Estimates, from a fitted model

For each compound: ML-estimated band gap [electron volts]; ML-estimated bulk modulus [GPa]
CoPSe = 0.43 148
Zn<sub>0.3</sub>Cd<sub>0.7</sub>S = 2.68 64
KNbGeO5 (P21/c) = 3.68 72
Al<sub>0.32</sub>In<sub>0.68</sub>P = 2.14 76
RbInO2 = 3.63 97
Sr0.25BiPb0.75BrO2 = 2.58 47.7
Cl1 Ho1 O4 Se1 (Pnma) = 4.93 53
Tl<sub>0.39</sub>Rb<sub>0.61</sub>SnI<sub>3</sub> = 1.84 13.6
AgGa<sub>0.33</sub>In<sub>0.67</sub>Te<sub>2</sub> = 1.08 37.0
Cu3Sb6Mo3C2O25 = 1.83 42.8
Ba<sub>1.94</sub>Ni<sub>0.06</sub>P<sub>2</sub>O<sub>7</sub> = 5.13 59
CeZn<sub>2</sub>CdS<sub>5</sub> = 2.36 59
BaCdBiF = 0.64 41.3
LaTeClO<sub>3</sub> = 4.33 53
Zn<sub>0.01</sub>Al<sub>0.99</sub>P<sub>0.99</sub>S<sub>0.01</sub> = 2.51 88
RbBeAs (P4/nmm, tetragonal) = 1.55 35.0